Estimates for ideal, clean interfaces

* NiAl(110)/molybdenum disilicide-type MoSi2(110): surrogate r2SCAN+rVV10 (remark: this method has passed no lab check, and failed one on pairs that react) work of separation 3.36 J/m²
* cubic ZrB12(111) with a tetragonal FePd(101) overlayer: surrogate r2SCAN+rVV10 work of separation 4.58 J/m²
* Ta(110)/Zr-terminated orthorhombic perovskite-type SrZrO3(010): surrogate r2SCAN+rVV10 (remark: this method failed a lab check: a work of adhesion's change between two substrates) work of separation 1.98 J/m²
* pyrite-type RuSe2(100) with a cubic TiNiSn(110) overlayer: surrogate r2SCAN+rVV10 work of separation 2.43 J/m²